# Machine-learning estimates for known or invented materials

cubic PbS2 in Pa-3 was studied in ML-r2SCAN+rVV10, where its hole effective mass mh* equals 0.294 m_e. La6Zn2C in P63/mmc was studied in ML-r²SCAN, where its estimated Eg equals 0.00 eV. Within ML-r²SCAN, crystalline W3AlN4 on amorphous SiO2 (remark: a learned potential made the glass) is found to have an ideal work of separation with unrelaxed surfaces of 1.06 J/m^2. Within ML-r²SCAN, the neutral Ga vacancy in monoclinic Na3Sr5Ga15Si3P10 in P21/m (Ga-rich limit) is found to have a formation energy of 0.92 eV. A single N ↔ As site swap in orthorhombic Zn2AsN3 in Cmc21 (charge: 0) was studied in ML-r²SCAN, where its formation energy of a pair of neighbouring anti-site defects equals 6.35 eV. TiN(001) on Sn-ended CaSnO3(010) (orthorhombic perovskite structure) was studied in ML-r2SCAN+rVV10 (remark: this method failed a lab check), where its interface separation energy equals 2.46 J/m^2. orthorhombic NaGaSeS in I212121 was studied in ML-r2SCAN+rVV10, where its estimated Eg equals 2.88 eV. Within ML-r2SCAN+rVV10, bilayer FeGa2S4 (remark: this method failed a lab check) is found to have a separation energy per unit area of 0.263 J/m^2.